Estimated by a model fitted to DFT

diamond-cubic silicon, V<sub>Si</sub>-mediated Zn<sub>Si</sub> diffusion, 1- charge state by ML-estimated DFT-HSE06 => migration barrier 1.36 eV